Crystal & Space group & Case & Functional & Surface formation energy [J/m^2] \\
\hline
Nb$_6$NiAl & Pm$\bar{3}$ & (111) slab & ML-DFT (r2SCAN) & 2.29 \\
Rb$_{16}$Sr$_7$ZnI$_8$Br$_{24}$ & Cm & (11$\bar{1}$) slab & ML-DFT (r2SCAN) & 0.14 \\
LuNb$_4$Se$_8$ & P6$_3$/mmc & (0001) slab & ML-DFT (r2SCAN) & 0.67 \\
hexagonal CaPtH₆ (21-30) & P6₃mc & - & ML-DFT (r2SCAN) & 0.27 \\
BaRuAs & P4/nmm & (113) slab & ML-DFT (r2SCAN) & 0.60 \\
Zr$_3$Ga$_2$ & P4/mbm & (210) slab & ML-DFT (r2SCAN) & 1.92 \\
HfFe$_2$Ge$_2$ & I4/mmm & (103) slab & ML-DFT (r2SCAN) & 1.17 \\
LiNi$_2$Si$_2$ & I4/mmm & (114) slab & ML-DFT (PBEsol) & 1.42 \\
ordered Mg$_{0.5}$Hg$_{0.5}$Te & P$\bar{4}$m2 & (100) slab & ML-r2SCAN+rVV10 & 0.35 \\
BaBi$_2$Te$_4$ & Cmcm & (023) slab & ML-r2SCAN+rVV10 & 0.42 \\
K$_6$InAs$_2$ & R$\bar{3}$m & (01$\bar{1}$5) slab & ML-DFT (PBEsol) & 0.14 \\
BaSiTeSe$_2$ & Pnma & (010) slab & ML-DFT (r2SCAN) & 0.29 \\
rhombohedral Al₂Tc₃ZnZr₆O₂ (112̄0) surface & No. 166 & - & ML-DFT (r2SCAN) & 1.99 \\
Ti3TlN & Cmcm & (131) surface & ML-DFT (r2SCAN) & 1.80 \\
Na$_6$Tl$_3$In & P2$_1$/m & (011) slab & ML-DFT (r2SCAN) & 0.34 \\
TiAl & Pm$\bar{3}$m & (310) slab & ML-DFT (r2SCAN) & 1.94 \\
CsAgZrTe$_3$ & Cmcm & (010) slab & ML-r2SCAN+rVV10 & 0.33 \\
YBiAlRhO6 & P-1 & (1-10) surface & ML-DFT (r2SCAN) & 1.33 \\
HfTiSn & P6$_3$/mmc & (10$\bar{1}$0) slab & ML-DFT (r2SCAN) & 1.65 \\
AgS$_2$Se$_4$ & P$\bar{1}$ & (010) slab & ML-r2SCAN+rVV10 & 0.22 \\
Hf$_5$Ge$_3$B & P6$_3$/mcm & (10$\bar{1}$0) slab & ML-DFT (r2SCAN) & 1.76 \\
P3Be2 & R-3c & (11-26) surface & ML-DFT (r2SCAN) & 0.61 \\
Sc$_6$Bi$_4$As$_2$O$_3$ & R$\bar{3}$m & (10$\bar{1}$1) slab & ML-r2SCAN+rVV10 & 0.78 \\
SrLaCu$_2$As$_2$ & P$\bar{3}$m1 & (01$\bar{1}$1) slab & ML-DFT (r2SCAN) & 0.82 \\